- junction between GaAs and In0.6875Al0.125Ga0.1875As0.1875P0.8125 on AlAs0.3125Sb0.6875(110): ML-HSE06 + spin-orbit coupling (remark: this method failed a lab check) electron barrier from GaAs into In0.6875Al0.125Ga0.1875As0.1875P0.8125 0.32 eV
- junction between ZnSSe (Se content 87.5%) and Al0.5625Ga0.4375As0.625P0.375 on ZnSe(001): ML-HSE06 + spin-orbit coupling (remark: this method failed a lab check) electron barrier from ZnS0.125Se0.875 into Al0.5625Ga0.4375As0.625P0.375 0.14 eV
- junction between AlAsP (P content 18.75%) and AlGaAs (Al content 31.25%) on GaP(001): ML-HSE06 + spin-orbit coupling (remark: this method failed a lab check) electron barrier from AlAs0.8125P0.1875 into Al0.3125Ga0.6875As 0.43 eV
- junction between Zn0.4375Mg0.5625S0.6875Te0.3125 and AlAsP (P content 12.5%) on GaAs(001): ML-HSE06 + spin-orbit coupling (remark: this method failed a lab check) electron barrier from Zn0.4375Mg0.5625S0.6875Te0.3125 into AlAs0.875P0.125 -0.13 eV
- Al0.9375Ga0.0625As0.375Sb0.625/In0.25Al0.75Sb on GaAs0.3125Sb0.6875(110): ML-HSE06 + spin-orbit coupling (remark: this method failed a lab check) electron barrier from Al0.9375Ga0.0625As0.375Sb0.625 into In0.25Al0.75Sb -0.13 eV
- junction between InAs and InGaSb (In content 18.75%) on InP(001): ML-HSE06 + spin-orbit coupling (remark: this method failed a lab check) electron barrier from InAs into In0.1875Ga0.8125Sb 0.91 eV
- junction between AlAsSb (Sb content 87.5%) and In0.625Ga0.375As0.4375Sb0.5625 on AlSb(001): ML-HSE06 + spin-orbit coupling (remark: this method failed a lab check) electron barrier from AlAs0.125Sb0.875 into In0.625Ga0.375As0.4375Sb0.5625 -1.01 eV
- Zn0.1875Mg0.8125S/In0.8125Al0.0625Ga0.125P on Cd0.3125Mg0.6875S(110): ML-HSE06 + spin-orbit coupling (remark: this method failed a lab check) electron barrier from Zn0.1875Mg0.8125S into In0.8125Al0.0625Ga0.125P -0.48 eV
- In0.3125Ga0.6875As0.3125Sb0.6875/In0.8125Al0.1875As0.75Sb0.25 on GaSb(001): ML-HSE06 + spin-orbit coupling (remark: this method failed a lab check) electron barrier from In0.3125Ga0.6875As0.3125Sb0.6875 into In0.8125Al0.1875As0.75Sb0.25 -0.19 eV
- junction between AlGaN (Al content 93.75%) and InGaN (In content 18.75%) on AlN(0001): ML-HSE06 + spin-orbit coupling (remark: this method failed a lab check) electron barrier from Al0.9375Ga0.0625N into In0.1875Ga0.8125N -1.58 eV
- junction between InPSb (Sb content 50%) and InAsSb (Sb content 6.25%) on GaSb(110): ML-HSE06 + spin-orbit coupling (remark: this method failed a lab check) electron barrier from InP0.5Sb0.5 into InAs0.9375Sb0.0625 -0.55 eV
- AlN/In0.1875Al0.1875Ga0.625N on GaN(0001): ML-HSE06 + spin-orbit coupling (remark: this method failed a lab check) electron barrier from AlN into In0.1875Al0.1875Ga0.625N -1.58 eV
- junction between Zn0.5625Cd0.4375S0.5625Te0.4375 and ZnCdSe (Zn content 6.25%) on GaSb(001): ML-HSE06 + spin-orbit coupling (remark: this method failed a lab check) electron barrier from Zn0.5625Cd0.4375S0.5625Te0.4375 into Zn0.0625Cd0.9375Se -0.54 eV
- junction between InGaP (In content 68.75%) and ZnSTe (Te content 68.75%) on InP(001): ML-HSE06 + spin-orbit coupling (remark: this method failed a lab check) electron barrier from In0.6875Ga0.3125P into ZnS0.3125Te0.6875 0.56 eV
- junction between GaAs and Al0.375Ga0.625As0.375P0.625 on AlAs0.625P0.375(001): ML-HSE06 + spin-orbit coupling (remark: this method failed a lab check) electron barrier from GaAs into Al0.375Ga0.625As0.375P0.625 0.06 eV
- junction between GaAsSb (Sb content 50%) and In0.8125Ga0.1875As0.8125Sb0.1875 on GaAs(001): ML-HSE06 + spin-orbit coupling (remark: this method failed a lab check) electron barrier from GaAs0.5Sb0.5 into In0.8125Ga0.1875As0.8125Sb0.1875 -0.67 eV